Estimates, from a fitted model

For each compound: ML-estimated band-gap energy [eV]; ML-estimated atomic volume [Å³ per atom]; ML-estimated modulus of compression [GPa]; ML-estimated heat of formation [eV/atom]
Al5Tl2Bi3O13: 3.15, 14.89, 65, -2.33
EuGeKO4: 3.31, 15.33, 73, -2.61
Zr0.95Nb0.05S2: 1.62, 22.4, 37.7, -1.75
NaYSe2: 3.23, 25.4, 40.9, -1.95
GaN0.9999C0.0001: 3.37, 11.47, 207, -0.75
Zn19Cu19Hg7P4H19C4: 1.48, 12.65, 71, -0.01
O8Se3Sn: 4.39, 14.60, 27.9, -1.09
K9Ca3Al4As9: 1.40, 28.9, 27.5, -0.79
GaGe2LiO6: 5.27, 10.93, 112, -2.12
Tl2TeSe3: 1.13, 29.6, 21.3, -0.21
CsYGe0.5Se1.5O6: 4.86, 17.33, 41.5, -2.11
CrN3O9Cl3: 2.62, 16.15, 11.2, -0.42
Sc0.1Bi0.9VO4 (I41/amd): 2.68, 13.94, 88, -2.05
BaAu2S1.97Se0.03 (I41/amd): 2.46, 26.2, 37.5, -0.99
Ag2.1Zn0.765Cd0.255As0.77Si0.2Te4: 0.80, 29.0, 36.3, -0.19
BaSc2Te4: 0.99, 31.8, 41.8, -1.60
Co4F2O9Pb2: 1.47, 11.40, 132, -1.34
Hf3K4O14: 4.87, 14.53, 61, -2.10
Mg0.2Ca0.8PrCrO4: 3.07, 12.20, 152, -3.17
Rb3Ta1.4Nb0.6AsS11: 2.02, 26.2, 18.0, -0.94
GaAs0.99N0.01: 1.31, 22.5, 74, -0.40
AsK3O13W3: 3.58, 15.29, 50.0, -2.20
SiSb6Te10: 0.40, 31.3, 35.3, -0.14
AgYSi0.25Sn0.75S4 (P21/c): 2.06, 22.4, 54, -1.14